Output of a DFT surrogate for real and hypothetical materials:

an ML model of a learned potential gives amorphous Si93Sc7 oxide a density of 2.24 g/cm³.

ML-r²SCAN+rVV10 gives K2Al2SiGeSe8 (I-4) a formation energy of -0.93 eV per atom.

ML-r²SCAN+rVV10 and HSE06 predicts that Ni4Mo3WCl24 (P3m1) has a static dielectric constant of 5.69.

ML-r2SCAN meta-GGA gives a (100)-oriented surface of Ca6TcO8 (No. 225) an ionization potential of 3.24 eV.